Crystal & Symmetry & System & Theory & Remark & Result \\
\hline
Ac₇Hf₂Co₂Te₅ & R-3m & - & ML-r2SCAN & - & estimated band gap 0.00 eV \\
KCu2NbSe4 & Ama2 & - & ML-HSE06 & - & estimated band gap 2.29 eV \\
Ga₆Ge₄O₁₅ & P2 & - & ML-r2SCAN & - & hole effective mass 2.87 m0 \\
C8H7SrS2 & P1 & - & ML-r2SCAN+rVV10 & - & hole effective mass 4.8 m0 \\
(221) Be₆SiO₈ surface & Fm-3m & - & an ML model of the study of adsorption in HSE06+D4 (starting from r2SCAN's structures) & - & energy of adsorption of NH₃ from the D4-corrected HSE06 hybrid functional -1.59 eV \\
Ta₄Nb₃Al₉Si₄W₄ & C222₁ & - & ML-r2SCAN & - & ħω_p 2.48 eV \\
AgSbSe₂ & C2/c & neutral Sb vacancy (V_Sb), Sb-rich limit & ML-r2SCAN+rVV10 & - & defect formation enthalpy ΔH_f 1.76 eV \\
YPdB & Pnma & - & ML-r2SCAN & - & electrical resistivity at 300 K 54 micro-ohm cm \\
BaRhSbO₆ & P312 & - & ML-r2SCAN & - & hole effective mass 4.3 m0 \\
a-Te₆₂Zn₂₉Ge₉ & - & - & ML-r2SCAN+rVV10 & a learned potential made the glass & ρ 5.44 g/cm3 \\
Ir(111) on top of KBr(110) & - & - & ML-r2SCAN+rVV10 with HSE06 band edges & - & n-type Schottky barrier height 2.78 eV \\
RbSbClF₃ & P-1 & - & ML-HSE06+D3 & - & E_f -2.35 eV atom⁻¹ \\
In₂SnAs₂PbO₁₀ & P-1 & - & ML-r2SCAN & - & effective mass of electrons 0.59 m0 \\
Gd₂ZnO₄ & C2/m & (Gd_Zn + Zn_Gd) defect complex, charge: 0 & ML-r2SCAN & - & ΔE for site exchange of a nearby atom pair 1.86 eV \\
LaScO₃/LaₓBi₁₋ₓGaO₃ (x = 0.5) interface, coherently strained to (001)-oriented AgNbO₃ & - & - & an ML model of a dielectric-dependent hybrid + spin-orbit coupling & this method failed a lab check & conduction band offset (La₀.₅Bi₀.₅GaO₃ relative to LaScO₃) -1.45 eV \\
TiAl(101) on SiC(11−20) (4H structure) & - & - & ML-r2SCAN+rVV10 with HSE06 band edges & - & n-type Schottky barrier height 1.31 eV \\
Mo(110) on top of WC-ended W₂C(110) & - & - & ML-r2SCAN+rVV10 & this method failed a lab check & work of separation 5.04 J m-2 \\
Hf & P6₃/mmc & dilute Rh dopant & ML-r2SCAN & - & solution enthalpy referenced to the pure solute element -0.20 eV \\
KTaₓNb₁₋ₓO₃ (x = 0.5)/NaSbO₃ interface, coherently strained to (001)-oriented SrTiO₃ & - & - & an ML model of a dielectric-dependent hybrid + spin-orbit coupling & this method failed a lab check & valence band offset (KTa₀.₅Nb₀.₅O₃ relative to NaSbO₃) 0.65 eV \\
amorphous B60Sc26Si14 oxynitride with 20% N & - & - & ML-r2SCAN+rVV10 & a learned potential made the glass & Young's modulus (Y) 80 GPa \\
K₆Sr₂₀As₄Se₁₇ & P-42₁m & - & ML-r2SCAN+rVV10 & - & hole effective mass 1.33 m0 \\
Zn₂SnSiAs₄ & I-4 & In-for-Sn substitution (In_Sn) & ML-r2SCAN with HSE06 band edges & further charges may be stable & acceptor ionization energy (0/-1) 0.01 eV \\
(20-25) Zr₆ON surface & R-3 & - & ML-r2SCAN & - & surface energy per unit area 1.97 J m-2 \\
Mg₂RhGa₈ & P4/mmm & - & ML-r2SCAN & - & estimated band gap 0.00 eV \\
MgO & - & Li-for-Mg substitution (Li_Mg) & ML-PBE0 & further charges may be stable & acceptor ionization energy (0/-1) 0.91 eV \\
β-Al₀.₅In₀.₂₅Ga₁.₂₅O₃/β-Al₁.₅In₀.₂₅Ga₀.₂₅O₃ interface, coherently strained to (010)-oriented β-Ga₂O₃ & - & - & an ML model of a dielectric-dependent hybrid + spin-orbit coupling & this method failed a lab check & conduction band offset (β-Al₁.₅In₀.₂₅Ga₀.₂₅O₃ relative to β-Al₀.₅In₀.₂₅Ga₁.₂₅O₃) 0.74 eV \\
R3m InSe(0001) on I4/mmm Ba2PbO4(001) & - & - & ML-r2SCAN+rVV10 & this method failed a lab check & work of separation 0.28 J m-2 \\
NdWN3 & Pna21 & - & ML-r2SCANh & - & electronic dielectric constant 10.2 \\
AgTlSnTe₄ & I-4 & - & ML-r2SCAN+rVV10 & - & bulk modulus B_0 27.2 GPa \\
Sr₅Sb₂O₂ & P4/mmm & - & ML-HSE06 & - & estimated band gap 1.43 eV \\
YCuS₂(100) grown on VNi₃(001) & - & - & ML-r2SCAN+rVV10 & this method failed a lab check & work of separation 2.37 J m-2 \\
Sc₂ZrSnC & P4/mmm & - & ML-r2SCAN & without LO-TO splitting & highest phonon wavenumber at q = 0 (without LO–TO splitting) 528 cm^-1 \\